Estimated by a model fitted to DFT

BaWO₄(101) grown on GeS(001) | surrogate r2SCAN+rVV10 | W_sep 0.34 J/m²